Neural-network predictions for materials that may not exist (not simulated directly):

ML-HSE06 with spin–orbit coupling gives In0.375Al0.625As0.1875Sb0.8125/AlSb on InAs0.5Sb0.5(001) (remark: this method failed a lab check) a VBO (first layer − the second layer) of 0.08 eV.

ML-HSE06 with spin–orbit coupling gives ZnSe0.6875Te0.3125/Si0.46875Ge0.53125 on InAs(001) (remark: this method failed a lab check) a VBO (first layer − the second layer) of -0.81 eV.

ML-HSE06 with spin–orbit coupling predicts that AlAs0.25Sb0.75/InAs0.875Sb0.125 on In0.25Al0.75Sb(110) (remark: this method failed a lab check) has a VBO (first layer − the second layer) of 0.00 eV.

ML-HSE06 with spin–orbit coupling predicts that the junction between Al0.75In0.25As and AlAs grown on GaAs0.375P0.625(001) (remark: this method failed a lab check) has a VBO (first layer − the second layer) of 0.27 eV.

ML-HSE06 with spin–orbit coupling gives CdS/AlAs0.6875Sb0.3125 on AlAs(001) (remark: this method failed a lab check) a VBO (first layer − the second layer) of -1.54 eV.

ML-HSE06 with spin–orbit coupling gives GaAs0.125P0.875/Si0.125Ge0.875 on InAs(001) (remark: this method failed a lab check) a VBO (first layer − the second layer) of -0.52 eV.

ML-HSE06 with spin–orbit coupling predicts that AlAs0.625Sb0.375/In0.75Al0.25As0.4375P0.5625 on GaSb(110) (remark: this method failed a lab check) has a VBO (first layer − the second layer) of 0.22 eV.

ML-HSE06 with spin–orbit coupling predicts that the junction between AlSb0.625As0.375 and In0.875Al0.125As0.625Sb0.375 grown on InP(110) (remark: this method failed a lab check) has a VBO (first layer − the second layer) of -0.45 eV.